Neural-network predictions.

Q: What does ML-r2SCAN give for Pr2MgSn4 in Pnma?
A: The width of hyperbolic range is 0.000 eV.

Task: estimate the ML-r2SCAN result for NbVRhPt in Pmmm.
Answer: volume 14.9 Å³/atom

Task: estimate the ML-r2SCAN result for Zr3Pd in Pm-3n.
Answer: Young's modulus 69 GPa

Task: estimate the ML-r2SCAN result for NaPr2(CN2)2F3 in C2/c.
Answer: birefringence 0.376